Neural-network predictions (not simulated directly).

According to ML-r2SCAN meta-GGA, the (10-1) surface of K6U5V2O23 (space group P21/c) has a VBM depth below vacuum of 5.42 eV.
According to ML-r2SCAN meta-GGA, the (122) surface plane of Al6CrFeO12 (space group No. 38) has a VBM depth below vacuum of 5.63 eV.
According to ML-r2SCAN meta-GGA, the (102) surface of BeZn3S4 (space group I-42m) has a VBM depth below vacuum of 6.45 eV.
At the ML-r2SCAN meta-GGA level, the (11-3) surface plane of Po3BiSb3TeO14 (space group No. 12) shows a VBM depth below vacuum of 5.96 eV.
According to ML-r2SCAN meta-GGA, the (0001) surface plane of FrBa2Zn2F9 (space group No. 160) has a VBM depth below vacuum of 6.20 eV.
At the ML-GGA-PBEsol level, the (11-1) surface plane of AgBiMoO5 (space group No. 15) shows a VBM depth below vacuum of 5.65 eV.
According to ML-r2SCAN meta-GGA, the (001) surface plane of KSmBaTe3 (space group No. 115) (remark: 4f levels left out) has a VBM depth below vacuum of 3.11 eV.
According to ML-r2SCAN meta-GGA, the (01-12) surface plane of SrBeO2 (space group No. 167) has a VBM depth below vacuum of 4.34 eV.
According to ML-r2SCAN meta-GGA, the (01-1) surface plane of Ba9Sr3C4O20 (space group No. 2) has a VBM depth below vacuum of 3.52 eV.
At the ML-r2SCAN meta-GGA level, the (110) surface of Hg4Al6O12Te (space group I-43m) shows a VBM depth below vacuum of 6.29 eV.
At the ML-r2SCAN meta-GGA level, the (010) surface plane of Li2BeSnO4 (space group No. 7) shows a VBM depth below vacuum of 6.41 eV.
According to ML-r2SCAN+rVV10, the (2-1-11) surface plane of Tl2Pb2Se3 (space group No. 147) has a VBM depth below vacuum of 4.34 eV.
At the ML-r2SCAN+rVV10 level, the (1-10) surface plane of AgAl2F7 (space group No. 2) shows a VBM depth below vacuum of 7.62 eV.
According to ML-r2SCAN+rVV10, the (100) surface plane of Sr5Sn4S13 (space group No. 139) has a VBM depth below vacuum of 5.40 eV.
At the ML-r2SCAN+rVV10 level, the (10-1) surface plane of CsRb7Sc8Ge8Cl48 (space group No. 5) shows a VBM depth below vacuum of 6.45 eV.
According to ML-r2SCAN meta-GGA, the (100) surface plane of magnesium thioindate (space group No. 62) has a VBM depth below vacuum of 6.71 eV.
At the ML-r2SCAN+rVV10 level, the (0001) surface of LiZn4P3 (space group R-3m) shows a VBM depth below vacuum of 3.44 eV.
At the ML-r2SCAN+D4 level, the (3-1-21) surface plane of Li2Ba2CeS5 (space group No. 148) shows a VBM depth below vacuum of 4.88 eV.
According to ML-r2SCAN+rVV10, the (0001) surface plane of TaNbO4F2 (space group No. 160) has a VBM depth below vacuum of 9.20 eV.
At the ML-r2SCAN+U level, the (013) surface plane of CaGaRhO4 (space group No. 74) shows a VBM depth below vacuum of 4.18 eV.
At the ML-r2SCAN meta-GGA level, the (120) surface of CdFe2Te4 (space group I-4) shows a VBM depth below vacuum of 5.26 eV.
At the ML-r2SCAN meta-GGA level, the (110) surface plane of Tl2Se5 (space group No. 12) shows a VBM depth below vacuum of 4.62 eV.
At the ML-r2SCAN meta-GGA level, the (110) surface plane of RhSnCl5 (space group No. 19) shows a VBM depth below vacuum of 7.09 eV.
At the ML-r2SCAN meta-GGA level, the (001) surface of MgTl2Zn3Cu2As4S12 (space group P-1) shows a VBM depth below vacuum of 5.01 eV.